Learned estimates of DFT results for materials that may not exist (not simulated directly):

With ML-r2SCAN, we obtain for hexagonal Rh₃S₂Tm [P6/mmm] a σ_abs/V for a small spherical nanoparticle in water at λ = 400–700 nm of 17.7 μm²/μm³. With ML-r2SCAN, we obtain for hexagonal Al₆CoTe₂ [P6̄2m] a σ_abs/V for a small spherical nanoparticle in water at λ = 400–700 nm of 8.62 μm²/μm³.